Calculated results with some random noise added

cuprite Cu2O, zinc substituting for copper next to a missing oxygen atom by approximate HSE06 => association energy for Zn_Cu(0) + v_O(0) → Zn_Cu–v_O(0) -0.4 eV
Si2N2O (Cmc21), migration of interstitial Ar, orthorhombic, charge 0 by approximate HSE06 => energy barrier for diffusion (excluding formation) (along [0 0 1]) 1.22 eV
rutile SnO2, Zn_Sn substitutional defect with interstitial H as its nearest neighbour by approximate HSE06 => binding energy of the pair in charge state -1 1.18 eV
2H-WSe2, H_i-H_i complex by approximate HSE06 => energy lowering upon pairing, H_i(0) + H_i(0) → H_i–H_i(0) 1.78 eV
ZrSiO4, -1 state of B in interstitial configuration, zircon-type by approximate r2SCAN => long-range migration barrier (in all three dimensions) 1.15 eV
4H-SiC, Cl on C's site next to interstitial H by approximate HSE06 => binding energy (positive if they attract) (between neutral defects) 2.9 eV
BN (F-43m), Ti migration by the vacancy mechanism, zinc-blende, on B's site, paired with a vacancy of B, charge -2 by approximate HSE06 => activation energy for migration (in all three dimensions) 4.83 eV
hexagonal GeO2, P_Ge-P_Ge pair by approximate HSE06 (remark: the host may rearrange around P_Ge–P_Ge(0); the host may rearrange around P_Ge(-1)) => complex binding energy for total charge 0 0.92 eV